Estimated by a model fitted to DFT

Calculations on a pair made of Y on a lattice site and Ge on a lattice site in diamond cubic silicon with ML-estimated HSE (remark: shallow levels aren't counted) yield a (+/0) defect level above the top of the valence band of 0.34 eV.

Calculations on Si on O's site next to Ta on Hf's site in HfO2 in Pca21 with estimated HSE (remark: shallow levels aren't counted) yield a (+/-) defect level above the top of the valence band of 3.08 eV.

With ML-HSE, we obtain for a pair made of an Y substitutional on Zr and a Si substitutional on O in monoclinic zirconium dioxide in P2$_1$/c (remark: shallow levels aren't counted) a (+/0) defect level above the top of the valence band of 3.15 eV.

With estimated HSE, we obtain for F on N's site next to interstitial Fe in wurtzite GaN in P63mc (remark: shallow levels aren't counted) a (+/0) defect level above the top of the valence band of 2.56 eV.

Calculations on a pair made of a Zn substitutional on Ga and an In substitutional on Ga in β-gallium(III) oxide in C2/m with ML-estimated HSE (remark: shallow levels aren't counted) yield a (0/-) defect level above the top of the valence band of 0.98 eV.

With ML-predicted HSE, we obtain for a pair made of a N vacancy and a Mn substitutional on Al in wurtzite aluminum nitride (remark: shallow levels aren't counted) a (2+/+) defect level above the top of the valence band of 1.15 eV.

Calculations on Mn on Zr's site next to interstitial Cu in HfZrO4 in Pc (an ordered alloy) with estimated HSE (remark: shallow levels aren't counted) yield a (+/0) defect level above the top of the valence band of 2.27 eV.

Calculations on a pair made of a Pd substitutional on Si and a B substitutional on C in 4H-silicon carbide with estimated HSE (remark: shallow levels aren't counted) yield a (0/-) defect level above the top of the valence band of 1.26 eV.

With ML-HSE, we obtain for a pair made of interstitial K and a F substitutional on O in alpha-quartz silica (remark: shallow levels aren't counted) a (0/2-) defect level above the top of the valence band of 7.47 eV.

With estimated HSE, we obtain for a pair made of interstitial F and a Ba substitutional on Ti in rutile titanium dioxide (remark: shallow levels aren't counted) a (0/-) defect level above the top of the valence band of 0.64 eV.

With ML-predicted HSE, we obtain for a pair made of a Sb substitutional on B and an Al substitutional on B in h-boron nitride (remark: shallow levels aren't counted) a (2+/+) defect level above the top of the valence band of 2.2 eV.

With surrogate HSE, we obtain for a pair made of a S substitutional on O and a P substitutional on O in theta-aluminum oxide (remark: shallow levels aren't counted) a (+/0) defect level above the top of the valence band of 3.22 eV.

Calculations on a pair made of interstitial F and a Hf substitutional on Mg in periclase (magnesium oxide) with ML-HSE (remark: shallow levels aren't counted) yield a (+/0) defect level above the top of the valence band of 5.57 eV.

Calculations on a pair made of Co on a lattice site and Bi on a lattice site in diamond (carbon) with ML-HSE (remark: shallow levels aren't counted) yield a (-/2-) defect level above the top of the valence band of 4.98 eV.

With ML-estimated HSE, we obtain for a pair made of interstitial Li and a W substitutional on Sc in cubic scandia (remark: shallow levels aren't counted) a (2+/+) defect level above the top of the valence band of 4.4 eV.

With surrogate HSE, we obtain for Ag on Zn's site next to Cu on Zn's site in wurtzite ZnO in P63mc (remark: shallow levels aren't counted) a (0/-) defect level above the top of the valence band of 1.21 eV.